Q: What does ML-r²SCAN give for ScIr2Al3 [Cmcm]?
A: The spectral reflectance R(λ) at 650 nm is 54.7 %.

Task: estimate the ML-r²SCAN result for BaAgAuZn2 [Imm2].
Answer: spectral reflectance R(λ) at 650 nm 71.9 %

Task: estimate the ML-r²SCAN result for Sc6NiRe2 [P-62m].
Answer: spectral reflectance R(λ) at 650 nm 54.2 %

Task: estimate the ML-r²SCAN result for La3AgAu [Cmmm].
Answer: spectral reflectance R(λ) at 650 nm 63.8 %

Q: What does ML-r²SCAN give for CaNi2B2 [C2/c]?
A: The spectral reflectance R(λ) at 650 nm is 52.5 %.

Q: What does ML-r²SCAN give for L12-ordered Fe3Au?
A: The spectral reflectance R(λ) at 650 nm is 63.4 %.

Task: estimate the ML-r²SCAN result for ScTiNi [P4/mmm].
Answer: spectral reflectance R(λ) at 650 nm 52.7 %

Task: estimate the ML-r²SCAN result for Er10Cr10N19 [Cm].
Answer: spectral reflectance R(λ) at 650 nm 34.6 %

Task: estimate the ML-r²SCAN result for TmNi10Ge2 [P63/mcm].
Answer: spectral reflectance R(λ) at 650 nm 63.8 %

Task: estimate the ML-r²SCAN result for La2IrCuGe4 [Amm2].
Answer: spectral reflectance R(λ) at 650 nm 51.9 %

Task: estimate the ML-r²SCAN result for Ta2Ga3Al4 [C2/m].
Answer: spectral reflectance R(λ) at 650 nm 54.3 %

Q: What does ML-r²SCAN give for La4Pd2Au5 [P42/m]?
A: The spectral reflectance R(λ) at 650 nm is 50.6 %.

Task: estimate the ML-r²SCAN result for Y9Si4Ir2Rh3 [Fddd].
Answer: spectral reflectance R(λ) at 650 nm 50.8 %

Task: estimate the ML-r²SCAN result for Rh2Cu2Ba [R-3].
Answer: spectral reflectance R(λ) at 650 nm 57.0 %

Q: What does ML-r²SCAN give for Y3Sc2Mg4 [C2/m]?
A: The spectral reflectance R(λ) at 650 nm is 56.8 %.

Q: What does ML-r²SCAN give for ThGa2 [P6/mmm]?
A: The spectral reflectance R(λ) at 650 nm is 54.3 %.

Task: estimate the ML-r²SCAN result for Nb3Au [P-43m].
Answer: spectral reflectance R(λ) at 650 nm 64.7 %

Q: What does ML-r²SCAN give for Y3NiPd3Sn2 [P-62m]?
A: The spectral reflectance R(λ) at 650 nm is 49.2 %.

Q: What does ML-r²SCAN give for Ca2Mn5As4Pt3Rh2 [Amm2]?
A: The spectral reflectance R(λ) at 650 nm is 48.9 %.

Task: estimate the ML-r²SCAN result for Ta2Cd3Si [R-3m].
Answer: spectral reflectance R(λ) at 650 nm 53.3 %

Q: What does ML-r²SCAN give for Y3Sc3RhPtCu [P-6]?
A: The spectral reflectance R(λ) at 650 nm is 53.5 %.

Task: estimate the ML-r2SCAN+rVV10 result for Ba2Pd2Sb [C2/c].
Answer: spectral reflectance R(λ) at 650 nm 44.1 %

Q: What does ML-r²SCAN give for La8CoIr2 [C2/m]?
A: The spectral reflectance R(λ) at 650 nm is 58.9 %.

Task: estimate the ML-r²SCAN result for Ag2ZnAl9 [P4/mmm].
Answer: spectral reflectance R(λ) at 650 nm 83.0 %

Q: What does ML-r2SCAN+rVV10 give for Y6Np2Ti3Se4S [I4mm]?
A: The spectral reflectance R(λ) at 650 nm is 48.8 %.

Task: estimate the ML-r²SCAN result for CaLaAlCu2Ag [C2/m].
Answer: spectral reflectance R(λ) at 650 nm 65.1 %

Task: estimate the ML-r²SCAN result for LaPdZn2Al [Imm2].
Answer: spectral reflectance R(λ) at 650 nm 65.4 %

Task: estimate the ML-r²SCAN result for Ti2B2C [P63/mmc].
Answer: spectral reflectance R(λ) at 650 nm 52.4 %

Q: What does ML-r²SCAN give for Hf4CuN [P4/mcc]?
A: The spectral reflectance R(λ) at 650 nm is 56.4 %.

Q: What does ML-r²SCAN give for AcAgGe2 [P21/m]?
A: The spectral reflectance R(λ) at 650 nm is 51.5 %.

Q: What does ML-r²SCAN give for Sc2Au2Ge3 [C2/m]?
A: The spectral reflectance R(λ) at 650 nm is 56.3 %.

Q: What does ML-r²SCAN give for Pd6GaHf [P4/mmm]?
A: The spectral reflectance R(λ) at 650 nm is 59.3 %.